Values estimated by a neural network for real and hypothetical materials

[ML-r2SCAN, quasi-harmonic to first order] B2CoGeRh (P6/mmm, No. 191): mean linear thermal expansion at 300 K by r2SCAN = 9 10⁻⁶/K